## Ni16Cr6Si7 (space group I4/mmm, no. 139)
ML-r²SCAN results
compression modulus: 192 GPa

## ZrBi/6H-SiC(000-1) stack
ML-r²SCAN results
interfacial energy per unit area (γ_int): 1.55 J/m^2

## Cu(111)–1L-PdSe2 interface
ML-r2SCAN+rVV10 results
ideal work of separation (unrelaxed): 1.87 J/m^2

## Au11IrY2Ba2 (space group Pm-3, no. 200)
ML-PBEsol results
ρ(300 K): 32.7 μΩ-cm

## MgCu2O4 (space group Pnnm)
ML-r2SCAN, quasi-harmonic to first order results
direction-averaged linear expansion coefficient α_L(300 K) computed with the r2SCAN functional: 10.1 10⁻⁶/K

## Be(0001) [P63/mmc]/Mo5Si3(100) [I4/mcm] junction
ML-r2SCAN+rVV10 results
remark: this method failed a lab check
interface separation energy: 3.32 J/m^2

## bilayer Sr2Al2Se5
ML-r2SCAN+rVV10 results
remark: this method failed a lab check
separation work: 0.270 J/m^2

## Ca on InGaAs2(110)
ML-r²SCAN results
interfacial energy per unit area (γ_int): -3.39 J/m^2

## antimony in hexagonal close-packed cobalt at 550 K
ML-r²SCAN results
free energy of grain boundary segregation: -0.60 eV

## IrAlGdF9 (space group P1, no. 1)
ML-r²SCAN results
remark: without LO-TO splitting
highest phonon wavenumber at q = 0 (without LO–TO splitting): 688 cm⁻¹

## glassy Ti0.69Si0.31O2
ML-r²SCAN results
remark: a learned potential made the glass
static k value: 15.2

## NiYSi2 (space group Cmcm, no. 63)
ML-r²SCAN results
ΔH_f: -0.86 eV/atom